Q: What does ML-HSE06 + spin-orbit coupling give for the GaAs–Al$_{0.875}$Ga$_{0.125}$As$_{0.6875}$Sb$_{0.3125}$ heterointerface, coherently strained to (110)-oriented Si (remark: this method failed a lab check)?
A: The valence band lineup (GaAs measured from Al$_{0.875}$Ga$_{0.125}$As$_{0.6875}$Sb$_{0.3125}$) is -0.09 eV.

Task: estimate the ML-HSE06 + spin-orbit coupling result for In0.25Ga0.75P0.1875Sb0.8125/Si0.03125Ge0.96875 on Ge(110) (remark: this method failed a lab check).
Answer: valence band lineup (In$_{0.25}$Ga$_{0.75}$P$_{0.1875}$Sb$_{0.8125}$ measured from Si$_{0.03125}$Ge$_{0.96875}$) 0.47 eV

Task: estimate the ML-HSE06 + spin-orbit coupling result for the In$_{0.25}$Al$_{0.1875}$Ga$_{0.5625}$As–AlAs$_{1-x}$P$_{x}$ (x = 0.1875) heterointerface, coherently strained to (001)-oriented Zn$_{0.125}$Cd$_{0.875}$Se (remark: this method failed a lab check).
Answer: valence band lineup (In$_{0.25}$Al$_{0.1875}$Ga$_{0.5625}$As measured from AlAs$_{0.8125}$P$_{0.1875}$) 0.39 eV

Task: estimate the ML-HSE06 + spin-orbit coupling result for the GaAs$_{1-x}$Sb$_{x}$ (x = 0.75)–InAs$_{1-x}$P$_{x}$ (x = 0.5) heterointerface, coherently strained to (001)-oriented In$_{0.375}$Al$_{0.625}$As (remark: this method failed a lab check).
Answer: valence band lineup (GaAs$_{0.25}$Sb$_{0.75}$ measured from InAs$_{0.5}$P$_{0.5}$) 0.77 eV

Task: estimate the ML-HSE06 + spin-orbit coupling result for ZnSe/GaAs0.875P0.125 on GaAs(001) (remark: this method failed a lab check).
Answer: valence band lineup (ZnSe measured from GaAs$_{0.875}$P$_{0.125}$) -0.86 eV

Q: What does ML-HSE06 + spin-orbit coupling give for the In$_{0.1875}$Al$_{0.125}$Ga$_{0.6875}$N–In$_{x}$Al$_{1-x}$N (x = 0.1875) heterointerface, coherently strained to (0001)-oriented GaN (remark: this method failed a lab check)?
A: The valence band lineup (In$_{0.1875}$Al$_{0.125}$Ga$_{0.6875}$N measured from In$_{0.1875}$Al$_{0.8125}$N) is 0.40 eV.

Task: estimate the ML-HSE06 + spin-orbit coupling result for the CdS$_{1-x}$Te$_{x}$ (x = 0.9375)–Hg$_{0.375}$Cd$_{0.625}$S$_{0.25}$Te$_{0.75}$ heterointerface, coherently strained to (001)-oriented CdSe$_{0.625}$Te$_{0.375}$ (remark: this method failed a lab check).
Answer: valence band lineup (CdS$_{0.0625}$Te$_{0.9375}$ measured from Hg$_{0.375}$Cd$_{0.625}$S$_{0.25}$Te$_{0.75}$) -0.01 eV

Task: estimate the ML-HSE06 + spin-orbit coupling result for the Ge–In$_{x}$Al$_{1-x}$P (x = 0.375) heterointerface, coherently strained to (110)-oriented AlP$_{0.875}$Sb$_{0.125}$ (remark: this method failed a lab check).
Answer: valence band lineup (Ge measured from In$_{0.375}$Al$_{0.625}$P) 1.48 eV

Task: estimate the ML-HSE06 + spin-orbit coupling result for the In$_{0.1875}$Al$_{0.125}$Ga$_{0.6875}$As–In$_{0.1875}$Al$_{0.5}$Ga$_{0.3125}$As heterointerface, coherently strained to (001)-oriented GaAs (remark: this method failed a lab check).
Answer: valence band lineup (In$_{0.1875}$Al$_{0.125}$Ga$_{0.6875}$As measured from In$_{0.1875}$Al$_{0.5}$Ga$_{0.3125}$As) 0.21 eV

Q: What does ML-HSE06 + spin-orbit coupling give for the In$_{x}$Ga$_{1-x}$P (x = 0.5)–GaP$_{1-x}$Sb$_{x}$ (x = 0.125) heterointerface, coherently strained to (001)-oriented GaAs (remark: this method failed a lab check)?
A: The valence band lineup (In$_{0.5}$Ga$_{0.5}$P measured from GaP$_{0.875}$Sb$_{0.125}$) is -0.40 eV.

Q: What does ML-HSE06 + spin-orbit coupling give for GaAs/In0.25Al0.75As0.5625Sb0.4375 on GaSb(001) (remark: this method failed a lab check)?
A: The valence band lineup (GaAs measured from In$_{0.25}$Al$_{0.75}$As$_{0.5625}$Sb$_{0.4375}$) is 0.29 eV.

Q: What does ML-HSE06 + spin-orbit coupling give for the InAs–In$_{0.1875}$Al$_{0.8125}$As$_{0.4375}$Sb$_{0.5625}$ heterointerface, coherently strained to (001)-oriented GaSb (remark: this method failed a lab check)?
A: The valence band lineup (InAs measured from In$_{0.1875}$Al$_{0.8125}$As$_{0.4375}$Sb$_{0.5625}$) is -0.08 eV.

Q: What does ML-HSE06 + spin-orbit coupling give for the InAs$_{1-x}$P$_{x}$ (x = 0.8125)–In$_{x}$Al$_{1-x}$As (x = 0.25) heterointerface, coherently strained to (001)-oriented InP (remark: this method failed a lab check)?
A: The valence band lineup (InAs$_{0.1875}$P$_{0.8125}$ measured from In$_{0.25}$Al$_{0.75}$As) is -0.01 eV.

Q: What does ML-HSE06 + spin-orbit coupling give for In0.5Ga0.5As/Cd0.875Mg0.125S0.625Se0.375 on GaAs(001) (remark: this method failed a lab check)?
A: The valence band lineup (In$_{0.5}$Ga$_{0.5}$As measured from Cd$_{0.875}$Mg$_{0.125}$S$_{0.625}$Se$_{0.375}$) is 1.28 eV.

Task: estimate the ML-HSE06 + spin-orbit coupling result for GaAs0.875Sb0.125/Al0.6875Ga0.3125As on GaP(001) (remark: this method failed a lab check).
Answer: valence band lineup (GaAs$_{0.875}$Sb$_{0.125}$ measured from Al$_{0.6875}$Ga$_{0.3125}$As) 0.66 eV

Q: What does ML-HSE06 + spin-orbit coupling give for the In$_{x}$Al$_{1-x}$P (x = 0.9375)–AlAs heterointerface, coherently strained to (001)-oriented GaAs (remark: this method failed a lab check)?
A: The valence band lineup (In$_{0.9375}$Al$_{0.0625}$P measured from AlAs) is 0.19 eV.